These calculated values have been blurred a little, so none is exact.

If approximate dielectric-dependent hybrid + SOC is used for β-In0.25Ga1.75O3/β-Al0.25In0.5Ga1.25O3 on β-In0.25Ga1.75O3(001), the resulting conduction-band offset (second layer minus the first layer) is 0.10 eV.
When Zn₀.₄₃₇₅Cd₀.₃₁₂₅Mg₀.₂₅S₀.₁₂₅Te₀.₈₇₅/AlSb, (110) orientation, at the in-plane lattice constant of GaSb (remark: this method failed a lab check: barrier for electrons) is treated with approximate HSE06 + SOC, the conduction-band offset (second layer minus the first layer) is about 0.25 eV.
With approximate dielectric-dependent hybrid + SOC, the conduction-band offset (second layer minus the first layer) for β-Al0.25Ga1.75O3/β-Al0.75In0.5Ga0.75O3 on β-Ga2O3(001) is about -0.04 eV.
With exchange and correlation described by approximate HSE06 + SOC, the conduction-band offset (second layer minus the first layer) for GaAsSb (25% Sb)/AlGaAs (12.5% Al), (001) orientation, at the in-plane lattice constant of GaAs is -0.11 eV.
